Predictions of a model fitted to DFT for real and hypothetical materials (not simulated directly)

Zr4GeN3 [P63/mmc], (10-12) surface / ML-r²SCAN / E_surf: 1.85 J/m^2
ZrInAl [Pnma], (210) surface / ML-LDA / E_surf: 1.34 J/m^2
Ba₂GaIrO₆ [#14], (1 1 3̄)-oriented surface / ML-r²SCAN / E_surf: 1.03 J/m^2
Ca₄ZnAg₃Bi₈ [#25], (0 1 0)-oriented surface / ML-r²SCAN / E_surf: 0.46 J/m^2
Ti₈C₂Ga [#12], (0 0 1)-oriented surface / ML-r²SCAN / E_surf: 2.02 J/m^2
Hf₆PtC₄ [#63], (0 0 1)-oriented surface / ML-r²SCAN / E_surf: 2.26 J/m^2
Lu₄Ti₃O₁₂ [#2], (0 1 0)-oriented surface / ML-r²SCAN / E_surf: 1.16 J/m^2
SrLaGa₂Ru₂Pt₂ [#63], (1 1 1)-oriented surface / ML-r²SCAN / E_surf: 1.24 J/m^2
Ag₁₆BiAl₁₅Se₈S₂₄ [#1], (1 1 0)-oriented surface / ML-r²SCAN / E_surf: 0.47 J/m^2
H₄Ca₃Si₂N₆ [#166], (0001)-oriented surface / ML-r2SCAN+rVV10 / E_surf: 0.30 J/m^2
Hf₃C₂S [#194], (101̄2)-oriented surface / ML-r²SCAN / E_surf: 2.16 J/m^2
Zr3Co5B2 [P4/mbm], (310) surface / ML-r²SCAN / E_surf: 2.62 J/m^2
Li₂TaSbO₆ [#146], (0001)-oriented surface / ML-r²SCAN / E_surf: 0.97 J/m^2
Tb₃TlAs [#63], (0 4 1)-oriented surface / ML-r²SCAN / E_surf: 1.06 J/m^2
VWSi2 [Immm], (100) surface / ML-r²SCAN / E_surf: 2.28 J/m^2
Sc₂NiO₅ [#15], (1 1 3)-oriented surface / ML-r²SCAN / E_surf: 1.33 J/m^2